Estimated by a model fitted to DFT

Within ML-predicted HSE06, boron on the silicon site paired with a C_i interstitial in β-Si3N4 (remark: shallow levels aren't counted) is found to have a position of the +1/0 level above the VBM of 2.24 eV.

Within surrogate HSE06, one Y atom in place of a host Ge atom and In on the Ge sublattice side by side in rutile GeO2 (remark: shallow levels aren't counted) is found to have a location of ε(+1/0) above the valence band edge of 0.21 eV.

Ba occupying one Hf site as a nearest neighbour of C substituting for O in HfZrO4 (space group Pc) (an ordered alloy) was studied in estimated HSE06 (remark: shallow levels aren't counted), where its ε(0/-2) above the valence band maximum equals 3.47 eV.

K on Si's site next to Mg on Si's site in 4H-SiC (space group P63mc) was studied in surrogate HSE06 (remark: shallow levels aren't counted), where its transition level above valence band (-1/-2) equals 1.52 eV.

The C interstitial and the Ag_Si substitutional defect side by side in diamond cubic Si (space group Fd-3m) was studied in estimated HSE06 (remark: shallow levels aren't counted), where its +1/0 ionization level above the VBM equals 0.27 eV.

The Mg_C-F_i pair in cubic diamond (C) was studied in surrogate HSE06 (remark: shallow levels aren't counted), where its E(-1/-2) − E_VBM equals 3.91 eV.

Within ML-estimated HSE06, Mg on Sn's site next to N on O's site in rutile SnO2 (space group P42/mnm) (remark: shallow levels aren't counted) is found to have a 0/-2 level relative to the VBM of 1.97 eV.

Within ML-predicted HSE06, a complex of a cadmium atom occupying a calcium site and a K_Ca substitution in alpha-CaF2 (remark: shallow levels aren't counted) is found to have a thermodynamic charge transition level (-1/-3) from the valence band of 8.88 eV.

One Mo atom in place of a host Sr atom directly beside a single Al atom replacing Ti in tetragonal SrTiO3 (space group I4/mcm) was studied in surrogate HSE06 (remark: shallow levels aren't counted), where its +1/0 ionization level above the VBM equals 2.51 eV.

Within ML-estimated HSE06, a single Mn interstitial immediately neighbouring Al on the Hf sublattice in polar orthorhombic HfO2 (remark: shallow levels aren't counted) is found to have a (+4/+3) level measured from the valence band maximum of 0.93 eV.

Within ML-estimated HSE06, the F_S-Re_Mo pair in 2H-MoS2 (space group P63/mmc) (remark: shallow levels aren't counted) is found to have a 0/-1 thermodynamic level (from VBM) of 1.39 eV.

The nearest-neighbour pair of substitutional Hf on the Mg site and the Br_O substitutional defect in rock-salt MgO was studied in ML-HSE06 (remark: shallow levels aren't counted), where its location of ε(+3/+2) above the valence band edge equals 4.69 eV.

Within estimated HSE06, Ba at a site normally held by Zr as a nearest neighbour of S occupying one O site in monoclinic ZrO2 (remark: shallow levels aren't counted) is found to have a 0/-2 level, VBM-referenced of 2.55 eV.

The H_i-Zn_i complex in wurtzite ZnO (space group P63mc) was studied in estimated HSE06 (remark: shallow levels aren't counted), where its +3/+1 charge-state transition energy above the VBM equals 2.21 eV.

Within ML-estimated HSE06, Sn on Ga's site next to interstitial Cr in zinc-blende GaAs (remark: shallow levels aren't counted) is found to have a thermodynamic charge transition level (+2/+1) from the valence band of 0.61 eV.

Within estimated HSE06, Cl on N's site next to Hf on B's site in c-BN (remark: shallow levels aren't counted) is found to have a transition level above valence band (+1/0) of 5.32 eV.